Ca2PbSnO6 in P-1, no. 2 was studied in ML-r2SCAN, quasi-harmonic to first order, where its average linear CTE at 300 K (r2SCAN) equals 8 ppm/K.
Sr3P2S8 in P-3m1, no. 164 was studied in ML-r2SCAN+rVV10, where its orientation-averaged linear expansion coefficient α(300 K) equals 19 ppm/K.
Within ML-r2SCAN, quasi-harmonic to first order, RuRhPt in Imm2 is found to have an average linear CTE at 300 K (r2SCAN) of 8 ppm/K.
CaZnO2 in Pna21 was studied in ML-r2SCAN, quasi-harmonic to first order, where its average linear CTE at 300 K (r2SCAN) equals 5 ppm/K.